A machine-learned model estimated all of the following values to approximate the stated functional; they are not calculations or measurements. Some random noise has been added.

According to estimated r2SCAN+rVV10, the relaxed work of separation for the Os(0001)/PdCoO2(01-12) (delafossite structure) junction incorporating an amount of N equivalent to 3/4 ML (remark: this method has passed no lab check, and failed one on pairs that react) equals 0.40 J/m2.
The estimated r2SCAN+rVV10 functional places the work of separation (relaxed separated slabs minus the joined interface, per unit area, with the impurity on its preferred side) for the Cu(111)/Mo2N(001) (anti-anatase structure) boundary decorated with 9.2e14 Cl atoms per square centimetre (remark: this method has passed no lab check, and failed one on pairs that react) at 1.2 J/m².
Entry for Ag(001) on PtCoO2(01-12) (delafossite structure) with Ti at a dose of 1.2e15 cm^-2 trapped beneath the film (remark: this method has passed no lab check, and failed one on pairs that react): estimated r2SCAN+rVV10 relaxed work of separation = 2.75 J/m².
The entry for an overlayer of Os(0001) on δ-MoN-type MoN(0001) with S at a coverage of 0.69 ML at the buried interface (remark: not checked against measurements) records the estimated r2SCAN relaxed film-substrate work of separation as about 0.7 J/m².
Based on estimated r2SCAN+rVV10, the work of separation for the Ir(111)/corundum-type Al2O3(01-12) interface with 1/4 ML of F (remark: this method failed a lab check: a work of adhesion's change between two substrates) is estimated at about 1.3 J/m².
Method: estimated r2SCAN; property: film-substrate work of separation (including relaxation, with the impurity remaining on the surface where it is more stable); structure: Ag(111) in contact with C-ended WC(0001) (tungsten carbide structure) across an interface containing 9.8 atoms of N per square nanometre (remark: not checked against measurements); value: 1.2 J/m2.
For the relaxed interfacial work of separation for the Tl(0001)/Ti-ended Ti2AlN(0001) (211 MAX structure) boundary decorated with N at a coverage of 1.22 ML (remark: not checked against measurements), the estimated r2SCAN value is about 1.1 J/m2.
Method: estimated r2SCAN+rVV10; property: relaxed work of separation (cost per unit area of detaching the film, with the impurity on the more favourable face); structure: Cr(110) in contact with GeO2(110) (rutile structure) across an interface containing Mg at a dose of 4.2e14 cm^-2 (remark: this method failed a lab check: a work of adhesion's change between two substrates); value: 1.77 J/m2.
With exchange and correlation described by estimated r2SCAN, the relaxed work of separation (cost per unit area of detaching the film, with the impurity on the more favourable face) for a film of Al3Sc(111) on TiSi2(001) (C49 structure) with 11.9 atoms of C per square nanometre at the interface (remark: not checked against measurements) is 2.2 J/m2.
Estimated r2SCAN+rVV10 interfacial work of separation for the NiAl(110)/B-ended aluminium diboride-type ZrB2(0001) interface after the addition of S at a coverage of 0.38 ML (remark: this method has passed no lab check, and failed one on pairs that react): about 0.7 J/m2.
Checked the estimated r2SCAN+rVV10 impurity-modified work of separation for Nb(110) deposited over a sheet density of 7.0e14 Mg atoms per cm² on Zr-ended orthorhombic perovskite-type CaZrO3(010) (remark: this method failed a lab check: a work of adhesion's change between two substrates) and got 1.7 J/m².
